Properties predicted by machine learning for known or invented materials:

film of yttrium phosphate (100) [I41/amd] on ruthenium diselenide (100) [Pa-3] by ML-r2SCAN+rVV10 (remark: this method failed a lab check) → work of separation 0.72 J/m²
GaLaMgSc (F-43m, no. 216), (110) facet by ML-r2SCAN → surface energy 0.93 J/m2
Ca12Mg2NiPt2Rh (Pmma, no. 51) by ML-r2SCAN → estimated band gap 0.00 eV
Ti5Mn8Zn3Ga2 (P2/m), neutral Ti vacancy, Ti-rich by ML-PBEsol → formation energy 2.27 eV